Properties predicted by machine learning for materials that may not exist:

formula; functional; remark; valence offset (film less substrate) [eV]
Si2N2O(110) (Cmc21)/TiO2(101) (P42/mnm) heterostructure; ML-r²SCAN+rVV10 with HSE06 band edges; -; 0.3
Sb2TeSe2(0001) (R3m)/PbClF(001) (P4/nmm) heterostructure; ML-r²SCAN+rVV10 with HSE06 band edges; -; 3.1
Ag2BaGeS4(100) (I-42m)/GaP(110) (F-43m) heterostructure; ML-r²SCAN+rVV10 with HSE06 band edges; -; 0.2
Immm LiC(101) on Fd-3m Gd2Sn2O7(110); ML-r²SCAN+rVV10 with HSE06 band edges; 4f levels left out; 0.3
F-43m CdS(110) on R-3m CuInO2(01-12); ML-r²SCAN+rVV10 with HSE06 band edges; -; -0.6
FeF2(001) (P42/mnm)/SrMg2As2(0001) (P-3m1) heterostructure; ML-r²SCAN+rVV10 with HSE06 band edges; -; -1.2
CaF2(111) (Fm-3m)/CaPtF6(01-12) (R-3) heterostructure; ML-r²SCAN+rVV10 with HSE06 band edges; -; -1.1
Ba2PdF6(100) (Cmce)/AgCuS(110) (Cmcm) heterostructure, fit 2; ML-r²SCAN+rVV10 with HSE06 band edges; -; -2.7
CaSnO3(010) (Pnma)/Sr3Ti2O7(001) (I4/mmm) heterostructure; ML-r²SCAN+rVV10 with HSE06 band edges; -; -0.3
CuI(10-10) (P63mc)/AgInS2(103) (I-42d) heterostructure, fit 3; ML-r²SCAN+rVV10 with HSE06 band edges; -; 0.6
Mg2Si(111) (Fm-3m)/InP(100) (F-43m) heterostructure; ML-r²SCAN+rVV10 with HSE06 band edges; -; 0.6
AlSb(110) (F-43m)/PtF4(100) (Fdd2) heterostructure; ML-r²SCAN+rVV10 with HSE06 band edges; -; 1.7
NaN3(01-12) (R-3m)/MgCl2(0001) (P-3m1) heterostructure; ML-r²SCAN+rVV10 with HSE06 band edges; -; 3.2
CuNbO3(110) (C2/m)/Si(111) (Fd-3m) heterostructure; ML-r²SCAN+rVV10 with HSE06 band edges; -; -1.1
ZnCN2(110) (I-42d)/MgAl2O4(111) (Fd-3m) heterostructure; ML-r²SCAN+rVV10 with HSE06 band edges; -; 0.5
CsBr(110) (Pm-3m)/MgGeP2(001) (I-42d) heterostructure; ML-r²SCAN+rVV10 with HSE06 band edges; -; -2.2